| formula | space group | method | resistivity ρ at 300 K [micro-ohm cm] |
|---|---|---|---|
| yttrium gallium copper sulfide (YGa4Cu6S) | Cmmm, no. 65 | ML-r²SCAN | 20.5 |